Ir33Rb4 in P-3
functional: ML-r2SCAN+rVV10
ΔEf: 0.06 eV per atom

IrMnYGe2 in I-4m2
functional: ML-DFT-r2SCAN
ΔEf: -0.75 eV per atom